ML estimates for real and hypothetical materials (not simulated directly):

ML-r²SCAN predicts that La3Co3N (space group Fd-3m) has an estimated bandgap energy of 0.00 eV.
ML-r²SCAN with HSE06 band edges gives a film of PtGe₂ on Si(111), with interfacial Ge (remark: this method failed a lab check) an n-type Schottky barrier of 0.68 eV.